Machine-learning estimates, not calculations

Mo(110) [Im-3m] on CoSn(0001) [P6/mmm] | ML-estimated r²SCAN+rVV10 | work per unit area to separate the interface into two free surfaces 4.9 J m-2
YB<sub>4</sub>(001) [P4/mbm] on W(100) [Pm-3n] | ML-estimated r²SCAN+rVV10 | work per unit area to separate the interface into two free surfaces 5.3 J m-2
Nb<sub>3</sub>Ge(111) [Pm-3n] on TiAl<sub>3</sub>(101) [I4/mmm] | ML-estimated r²SCAN+rVV10 | work per unit area to separate the interface into two free surfaces 3.8 J m-2
MoSi<sub>2</sub>(110) [I4/mmm] on Ge(110) [Fd-3m] | ML-estimated r²SCAN+rVV10 (remark: this method failed a lab check: work of separation) | work per unit area to separate the interface into two free surfaces 2.1 J m-2
Nb<sub>4</sub>AlC<sub>3</sub>(0001) [P6<sub>3</sub>/mmc] on RbErS<sub>2</sub>(0001) [R-3m] | ML-estimated r²SCAN+rVV10 (remark: this method failed a lab check: work of separation) | work per unit area to separate the interface into two free surfaces 0.4 J m-2
YZn(111) [Pm-3m] on Re(10-10) [P6<sub>3</sub>/mmc] | ML-estimated r²SCAN+rVV10 | work per unit area to separate the interface into two free surfaces 3.6 J m-2
Ni<sub>3</sub>Sn<sub>4</sub>(001) [C2/m] on Cu<sub>2</sub>S(101) [P4<sub>3</sub>2<sub>1</sub>2] | ML-estimated r²SCAN+rVV10 (remark: this method failed a lab check: work of separation) | work per unit area to separate the interface into two free surfaces 1.2 J m-2
Pt<sub>2</sub>Si(101) [I4/mmm] on SrGeTeO<sub>6</sub>(11-20) [P312] | ML-estimated r²SCAN+rVV10 (remark: this method failed a lab check: work of separation) | work per unit area to separate the interface into two free surfaces 1.5 J m-2
NbPd<sub>3</sub>(101) [I4/mmm] on Au(111) [Fm-3m] | ML-estimated r²SCAN+rVV10 | work per unit area to separate the interface into two free surfaces 3.9 J m-2
Fm-3m ZrN(100) on Pna21 BiInO3(100) | ML-estimated r²SCAN+rVV10 (remark: this method failed a lab check: work of separation) | work per unit area to separate the interface into two free surfaces 2.5 J m-2
HfN(100) [Fm-3m] on ZrO<sub>2</sub>(111) [P2<sub>1</sub>/c] | ML-estimated r²SCAN+rVV10 (remark: this method failed a lab check: work of separation) | work per unit area to separate the interface into two free surfaces 1.9 J m-2
CoB(110) [Pnma] on LiPb(01-12) [R-3m] | ML-estimated r²SCAN+rVV10 | work per unit area to separate the interface into two free surfaces 2.1 J m-2